Estimates for ideal, clean interfaces

fcc Au (111)/monoclinic TaSb2 (001) interface
functional: surrogate r²SCAN+rVV10
W_sep: 2.6 J/m²

P63/mmc NiSb(10-10) on P21/m HfSe3(10-1)
functional: surrogate r²SCAN+rVV10
remark: this method failed a lab check: work of separation
W_sep: 0.55 J/m²